Ir (111)/KCl (110) stack | ML-r2SCAN+rVV10 with HSE06 band edges | Φ_Bn 3.27 eV
interface between GdSi and c-BN (001) | ML-r2SCAN | energy per unit interface area 3.20 J m-2
In0.1875Ga0.8125P0.8125Sb0.1875/Al0.6875Ga0.3125As0.5625P0.4375, pseudomorphic on GaAs(001) | ML-HSE06 + SOC (remark: this method failed a lab check) | E_v(first layer) - E_v(second layer) 0.48 eV
bilayer RhTeCl | ML-r2SCAN+rVV10 (remark: this method failed a lab check) | ideal work of separation 0.290 J m-2
F-43m GaAs (110) with a Pmn2_1 Ag3PSe4 (010) overlayer, lattice match 2 | ML-r2SCAN+rVV10 (remark: this method failed a lab check) | work of separation W_sep 0.50 J m-2
CuAg32As7P24 in Cmm2 | ML-r2SCAN+rVV10 | modulus of elasticity in shear 23.5 GPa
monolayer SnO on CoSi2(111) | ML-r2SCAN+rVV10 with HSE06 band edges (remark: this method failed a lab check) | Φ_Bn 1.58 eV
I-4 Cu2ZnGeTe4 (100)/P2_1 Te2O5 (001) heterojunction | ML-r2SCAN+rVV10 with HSE06 band edges | E_v(film) - E_v(substrate) 2.92 eV
(NO)F·3HF in Cc | ML-r2SCAN | orientation-averaged linear expansion coefficient α(300 K) 32.4 ppm/°C
Ag2ThF6 in P-62m, oxygen atom occupying a fluorine lattice site | an ML model of the study of a defect (r2SCAN+rVV10, against HSE06's band edges, with one trapped carrier's self-interaction removed) (remark: further charges may be stable) | defect formation enthalpy at mid-gap E_F under the growth conditions most favourable to the defect 1.27 eV
Ag(111) on V2C(110) (ζ-Fe2N structure) | ML-r2SCAN+rVV10 (remark: this method failed a lab check) | work of separation W_sep 2.54 J m-2
In2SbTe5Pd2 in P3m1, (0001) surface | ML-r2SCAN | meta-GGA (r2SCAN) adsorption energy for *H 0.17 eV
Li2RuTeO6 in R3 | ML-HSE06 | estimated E_gap 1.92 eV
lanthanum indium oxide (LaInO3) in R-3c, vacant oxygen site | ML-r2SCAN with HSE06 band edges (remark: further charges may be stable) | (1+/0) charge transition level above the VBM 2.89 eV
niobium trisulphide (NbS3) in P-1, arsenic atom occupying a sulfur lattice site | ML-r2SCAN+rVV10 with HSE06 band edges (remark: further charges may be stable) | (0/1-) charge transition level above the VBM 0.92 eV
non-crystalline Te0.67Ge0.18Si0.15 | ML-r2SCAN+D3 (remark: a learned potential made the glass) | estimated bandgap energy with band tails omitted 1.05 eV
film of amorphous Ti0.6Sb0.4O2.2 on Ge | ML-r2SCAN with hybrid band edges (remark: a learned potential made the glass; this method failed a lab check) | electron injection barrier 1.19 eV
Y2TiO5 in Iba2 | ML-HSE06 | estimated E_gap 4.80 eV
Sr3In2As4 in C2/c | ML-r2SCAN | average lattice thermal conductivity κ_L at 300 K without isotope scattering (Boltzmann transport equation, r2SCAN) 1.19 W m-1 K-1
FeAl gate electrode on amorphous ZrO2 | ML-r2SCAN (remark: a learned potential made the glass; this method failed a lab check) | EWF 3.71 eV
Cs2Zn5F12 in Cc, temperature: 300 K | ML-r2SCAN | isotope-pure lattice thermal conductivity (LTC) 1.22 W m-1 K-1
Eu5Al2Co3O15 in P-31m | ML-r2SCAN | formation energy -2.65 eV atom⁻¹
Ca4PNSe in I4mm, (110) surface, from the bulk band edges | ML-r2SCAN | ionization energy 2.27 eV
AgZnGa in P-3m1, (10-13) surface | ML-r2SCAN | work function Φ 4.28 eV